# Values estimated by a neural network for known or invented materials

1. Ta3V6Bi3Se2S18 in Cmm2: ML-r2SCAN+rVV10 volume per atom 20.7 A^3/atom